Machine-learning estimates, not calculations

crystal; method; remark; result
Rh2O3(001) with an ErMg(110) overlayer; estimated r²SCAN+rVV10; this method failed a lab check: work of separation; work of interfacial separation 5.31 J/m^2
Cu2O(110) with a Ca4As2O(001) overlayer; estimated r²SCAN+rVV10; -; work of interfacial separation 2 J/m^2
tetragonal GeO2(101) with a hexagonal GaN(10-10) overlayer; estimated r²SCAN+rVV10; -; work of interfacial separation 1 J/m^2
Au(111) with a Pd(100) overlayer; estimated r²SCAN+rVV10; -; work of interfacial separation 2.95 J/m^2
Pnma Sr2Sn(001) on Cmce Bi2TeO6(110); estimated r²SCAN+rVV10; -; work of interfacial separation 2.55 J/m^2
Cs2Se3(010) with a bcc W(110) overlayer; estimated r²SCAN+rVV10; this method failed a lab check: work of separation; work of interfacial separation 1.89 J/m^2
YCuS2(100) with a Sn(110) overlayer; estimated r²SCAN+rVV10; this method failed a lab check: work of separation; work of interfacial separation 0.59 J/m^2
Fm-3m Li3Sb(110) on F-43m ErAuSn(110); estimated r²SCAN+rVV10; -; work of interfacial separation 1.79 J/m^2
LiC(112) with a Ti2AlN(0001) overlayer; estimated r²SCAN+rVV10; this method failed a lab check: work of separation; work of interfacial separation 2.85 J/m^2
Rh(001) coating on TaN-terminated ε-Fe2N-type Ta2N(−12−11); estimated r²SCAN+rVV10; this method has passed no lab check, and failed one on pairs that react; work of separation (WoS) 5.67 J/m^2
Nb5Si3(100) with an Y3Ge4(001) overlayer; estimated r²SCAN+rVV10; -; work of interfacial separation 2.68 J/m^2
KErS2(0001) with an Au2O3(010) overlayer; estimated r²SCAN+rVV10; -; work of interfacial separation 0.81 J/m^2